Surrogate-model predictions

AuZn (110)/LiAlGe (110) by ML-estimated r²SCAN+rVV10 (remark: this method failed a lab check: work of separation) → interface separation energy 1.61 J/m^2
1T'-MoTe$_{2}$ (001)/Zr$_{2}$Ni (101) by ML-estimated r²SCAN+rVV10 → interface separation energy 1.68 J/m^2
KCl (100)/Li$_{2}$Se (110) by ML-estimated r²SCAN+rVV10 → interface separation energy 0.24 J/m^2
YZn (111)/Zr$_{3}$Al$_{3}$C$_{5}$ (0001) by ML-estimated r²SCAN+rVV10 → interface separation energy 2.19 J/m^2
NbRuSb (110)/SrBiO$_{3}$ (10-1) by ML-estimated r²SCAN+rVV10 → interface separation energy 3.5 J/m^2
Cr$_{2}$AlC (0001)/trigonal SiO$_{2}$ (01-11) by ML-estimated r²SCAN+rVV10 (remark: this method failed a lab check: work of separation) → interface separation energy 2.37 J/m^2
Cmcm CaTi2O4(010) on Cmcm NiB(010) by ML-estimated r²SCAN+rVV10 → interface separation energy 2.2 J/m^2
Pm-3m Sr3SnO(110) on Pm-3m NdHg(100) by ML-estimated r²SCAN+rVV10 → interface separation energy 1.4 J/m^2
NbSb$_{2}$ (001)/Ag$_{2}$BaGeS$_{4}$ (100) by ML-estimated r²SCAN+rVV10 (remark: this method failed a lab check: work of separation) → interface separation energy 1.62 J/m^2
CoSi (100)/FeNi$_{3}$ (111) by ML-estimated r²SCAN+rVV10 → interface separation energy 4.08 J/m^2
Cu$_{2}$CdGeTe$_{4}$ (001)/cubic SrZrO$_{3}$ (110) by ML-estimated r²SCAN+rVV10 → interface separation energy 0.66 J/m^2
Co$_{2}$MnGa (100)/Cu$_{2}$CdSnTe$_{4}$ (001) by ML-estimated r²SCAN+rVV10 (remark: this method failed a lab check: work of separation) → interface separation energy 2.07 J/m^2
NiSb (10-11)/WN (10-10) by ML-estimated r²SCAN+rVV10 → interface separation energy 1.77 J/m^2
P6/mmm YGa2(10-11) on R-3m Ca2PI(0001) by ML-estimated r²SCAN+rVV10 (remark: this method failed a lab check: work of separation) → interface separation energy 0.3 J/m^2
AlB$_{2}$ (10-11)/LaInO$_{3}$ (001) by ML-estimated r²SCAN+rVV10 (remark: this method failed a lab check: work of separation) → interface separation energy 2.23 J/m^2
LuRh$_{2}$ (110)/Cu$_{2}$ZnSnS$_{4}$ (001) by ML-estimated r²SCAN+rVV10 (remark: this method failed a lab check: work of separation) → interface separation energy 2.56 J/m^2